# Estimates from a network trained on simulations for possibly hypothetical materials

With ML-DFT-r2SCAN, we obtain for Al2Zn5Cu11Ag10 in P-4 a real permittivity ε′ at 633 nm of -14.9.